Rough figures, taken from calculations and perturbed at random

Q: What does approximate HSE06 give for a complex of a C_O substitution and a vacant O site in m-ZrO2?
A: The ε(-1/-2) above the valence band maximum is 4.42 eV.

Q: What does approximate HSE06 give for substitutional Zr on the Al sublattice beside substitutional Ga on the Al sublattice in wurtzite AlN?
A: The ε(+1/0) above the valence band maximum is 4.11 eV.

Task: estimate the approximate HSE06 result for carbon on the nitrogen site in wurtzite GaN.
Answer: thermodynamic 0/-1 level above the valence band 0.13 eV

Q: What does approximate HSE06 give for a K_i interstitial in low quartz (SiO2) (remark: the host may rearrange around K_i(-1))?
A: The transition level above valence band (+1/-1) is 6.5 eV.

Q: What does approximate HSE06 give for a Si_B substitution beside a carbon atom occupying a nitrogen site in h-BN?
A: The +1/0 charge-state transition energy above the VBM is 1.6 eV.

Task: estimate the approximate HSE06 result for a W atom occupying a Hf site in Hf0.5Zr0.5O2 in hafnia's polar orthorhombic form, with Hf and Zr in alternate (001) planes.
Answer: 0/-1 level relative to the VBM 4.34 eV

Task: estimate the approximate HSE06 result for the nearest-neighbour configuration of Si substituting for C and substitutional Ge on the Si site in 4H-SiC (remark: Ge_Si–Si_C(+1) can rearrange into a lower defect; Ge_Si–Si_C(0) can rearrange into a lower defect).
Answer: transition level above valence band (+1/0) 0.18 eV

Q: What does approximate HSE06 give for the W_Hf substitutional defect adjacent to an interstitial H atom in baddeleyite-type HfO2 (remark: some electrons of W_Hf–H_i(-2) may be the host's own)?
A: The thermodynamic -1/-2 level above the valence band is 5.09 eV.

Task: estimate the approximate HSE06 result for F on O's site next to a vacancy of Ge in rutile GeO2 (remark: F_O–v_Ge(+1) can rearrange into a lower defect; the host may rearrange around F_O–v_Ge(+1); the host may rearrange around F_O–v_Ge(0); F_O–v_Ge can rearrange into a lower defect).
Answer: +1/0 ionization level above the VBM 1.02 eV

Q: What does approximate HSE06 give for B vacancy in zinc-blende BAs?
A: The -1/-2 level, VBM-referenced is 0.99 eV.

Task: estimate the approximate HSE06 result for one Na atom in place of a host Ca atom directly beside H at an interstitial site in fluorite CaF2.
Answer: transition level above valence band (+1/0) 0.59 eV

Task: estimate the approximate HSE06 result for a vacancy on the silicon site next to an oxygen interstitial in silicon.
Answer: transition level above valence band (+1/0) 0.26 eV

Q: What does approximate HSE06 give for the nearest-neighbour pair of a single Zn atom replacing Ga and substitutional Si on the Ga site in InGaZnO4 (P2/m) (an ordered alloy)?
A: The transition level for +1/0 relative to the VBM is 0.58 eV.

Task: estimate the approximate HSE06 result for one P atom in place of a host Se atom and substitutional N on the Se site on neighbouring sites in bulk 2H-WSe2.
Answer: ε(0/-1) above the valence band maximum 0.27 eV